Si0.40625Ge0.59375/Si0.6875Ge0.1875Sn0.125 on Si(110)
functional: ML-HSE06 + spin-orbit coupling
remark: this method failed a lab check
valence band offset ΔEv (positive if lower in Si₀.₆₈₇₅Ge₀.₁₈₇₅Sn₀.₁₂₅): -0.03 eV

In₀.₉₃₇₅Ga₀.₀₆₂₅As₀.₂₅P₀.₇₅/InₓAl₁₋ₓAs (x = 0.6875), coherently strained to (110)-oriented InP
functional: ML-HSE06 + spin-orbit coupling
remark: this method failed a lab check
valence band offset ΔEv (positive if lower in In₀.₆₈₇₅Al₀.₃₁₂₅As): -0.21 eV

Hg0.6875Cd0.3125S/Al0.75Ga0.25As0.5Sb0.5 on InP(001)
functional: ML-HSE06 + spin-orbit coupling
remark: this method failed a lab check
valence band offset ΔEv (positive if lower in Al₀.₇₅Ga₀.₂₅As₀.₅Sb₀.₅): -0.83 eV

indium nitride/AlₓGa₁₋ₓSb (x = 0.75), coherently strained to (001)-oriented In₀.₅₃₅Al₀.₄₆₅As
functional: ML-HSE06 + spin-orbit coupling
remark: this method failed a lab check
valence band offset ΔEv (positive if lower in Al₀.₇₅Ga₀.₂₅Sb): -0.64 eV

Hg0.3125Cd0.6875S/Al0.8125Ga0.1875As on GaSb(001)
functional: ML-HSE06 + spin-orbit coupling
remark: this method failed a lab check
valence band offset ΔEv (positive if lower in Al₀.₈₁₂₅Ga₀.₁₈₇₅As): -0.82 eV

Al0.125Ga0.875As/In0.3125Al0.6875As on GaAs(001)
functional: ML-HSE06 + spin-orbit coupling
remark: this method failed a lab check
valence band offset ΔEv (positive if lower in In₀.₃₁₂₅Al₀.₆₈₇₅As): 0.17 eV

InₓGa₁₋ₓP (x = 0.6875)/InₓAl₁₋ₓP (x = 0.5), coherently strained to (110)-oriented InP
functional: ML-HSE06 + spin-orbit coupling
remark: this method failed a lab check
valence band offset ΔEv (positive if lower in In₀.₅Al₀.₅P): 0.20 eV

AlAs₁₋ₓSbₓ (x = 0.125)/Al₀.₇₅Ga₀.₂₅As₀.₈₁₂₅Sb₀.₁₈₇₅, coherently strained to (001)-oriented InP
functional: ML-HSE06 + spin-orbit coupling
remark: this method failed a lab check
valence band offset ΔEv (positive if lower in Al₀.₇₅Ga₀.₂₅As₀.₈₁₂₅Sb₀.₁₈₇₅): -0.17 eV

In0.6875Al0.3125As/InP on In0.8125Ga0.1875As(110)
functional: ML-HSE06 + spin-orbit coupling
remark: this method failed a lab check
valence band offset ΔEv (positive if lower in InP): 0.23 eV

In₀.₁₂₅Al₀.₁₂₅Ga₀.₇₅As/ZnS₁₋ₓSeₓ (x = 0.75), coherently strained to (110)-oriented Ge
functional: ML-HSE06 + spin-orbit coupling
remark: this method failed a lab check
valence band offset ΔEv (positive if lower in ZnS₀.₂₅Se₀.₇₅): 1.07 eV

AlAs₁₋ₓPₓ (x = 0.5)/GaAs₁₋ₓPₓ (x = 0.6875), coherently strained to (001)-oriented GaAs
functional: ML-HSE06 + spin-orbit coupling
remark: this method failed a lab check
valence band offset ΔEv (positive if lower in GaAs₀.₃₁₂₅P₀.₆₈₇₅): -0.56 eV

In0.375Ga0.625As0.3125Sb0.6875/Cd0.5625Mg0.4375Se on ZnTe(001)
functional: ML-HSE06 + spin-orbit coupling
remark: this method failed a lab check
valence band offset ΔEv (positive if lower in Cd₀.₅₆₂₅Mg₀.₄₃₇₅Se): 1.72 eV

InAs₁₋ₓPₓ (x = 0.6875)/In₀.₅Al₀.₂₅Ga₀.₂₅As, coherently strained to (001)-oriented Al₀.₅Ga₀.₅Sb
functional: ML-HSE06 + spin-orbit coupling
remark: this method failed a lab check
valence band offset ΔEv (positive if lower in In₀.₅Al₀.₂₅Ga₀.₂₅As): -0.18 eV

InAs0.875Sb0.125/AlP0.6875Sb0.3125 on GaSb(001)
functional: ML-HSE06 + spin-orbit coupling
remark: this method failed a lab check
valence band offset ΔEv (positive if lower in AlP₀.₆₈₇₅Sb₀.₃₁₂₅): 0.10 eV

In0.375Ga0.625P/InAs0.4375P0.5625 on InP(001)
functional: ML-HSE06 + spin-orbit coupling
remark: this method failed a lab check
valence band offset ΔEv (positive if lower in InAs₀.₄₃₇₅P₀.₅₆₂₅): -0.03 eV

In₀.₈₁₂₅Ga₀.₁₈₇₅As₀.₈₇₅Sb₀.₁₂₅/In₀.₈₇₅Al₀.₁₂₅As₀.₉₃₇₅Sb₀.₀₆₂₅, coherently strained to (001)-oriented InAs
functional: ML-HSE06 + spin-orbit coupling
remark: this method failed a lab check
valence band offset ΔEv (positive if lower in In₀.₈₇₅Al₀.₁₂₅As₀.₉₃₇₅Sb₀.₀₆₂₅): 0.12 eV